Learned estimates of DFT results (not calculations):

## Rb3KCa2H8 (R-3, #148)
ML-r²SCAN shifted to the HSE06 gap results
RI at 589 nm (along c): 1.70

## Fe2Ni4Ir3 (C2/m, #12)
ML-DFT-r2SCAN results
worst-axis resistivity scaling figure of merit ρ_0 × λ: 16.7 ×10⁻¹⁶ Ω m²